{"compound": "TiO2-terminated SrTiO₃ (001) with an Al (111) overlayer", "method": "ML-r2SCAN+rVV10 with HSE06 band edges", "Schottky barrier to the conduction band [eV]": 0.06}
{"compound": "NiAl(110) on Sn-ended CaSnO3(010) (orthorhombic perovskite structure)", "method": "ML-r2SCAN+rVV10 with HSE06 band edges", "Schottky barrier to the conduction band [eV]": 1.05}